Values estimated by a neural network for known or invented materials (not first-principles results):

Q: What does ML-r2SCAN give for rhombohedral KPdSe2 [R-3m, no. 166] (for T = 300 K)?
A: The isotopically pure lattice thermal conductivity is 2.04 W/(m K).

Task: estimate the ML-r2SCAN result for hexagonal La3Mg3CuPt [P63mc, no. 186].
Answer: plasma frequency 2.46 eV